Estimates, from a fitted model

# ML-estimated hardness [GPa]; ML-estimated formation enthalpy [eV per atom]; ML-estimated atomic volume [Å^3]; ML-estimated Debye temperature [K]
Os0.97Ru0.03 | 5.8, -0.03, 14.0, 473
Ba10Ta5Zn2Se2S8 | 3.12, -1.57, 28, 209
MgGeP2 (magnesium germanium phosphide) | 8.0, -0.41, 22, 400
Rh0.89Os0.08Ir0.03Bi1.4Ge0.6 (space group Pnnm) | 3.55, -0.23, 22, 193
HfOGe | 8.0, -1.94, 14.2, 404
AlI3Na3NbO13 | 3.21, -1.64, 14.5, 319
Cr2Ru | 5.8, 0.03, 12.7, 464
orthorhombic GePt2 (space group Pnma) | 3.63, -0.39, 15.3, 220
Ir0.2Fe0.8 | 4.12, -0.06, 12.7, 362
Nd2Sn2S7 | 3.14, -1.40, 22, 293
MnAs2 | 4.86, -0.27, 17.6, 352
SmAuO3 | 6.5, -2.05, 14.0, 323
BaIn6 | 1.43, -0.30, 29, 178
Nb2Al6C3 | 6.7, -0.41, 13.3, 611
Sr(BC)2 | 6.8, -0.39, 11.7, 661
RbTmTe2 | 1.25, -1.55, 36, 175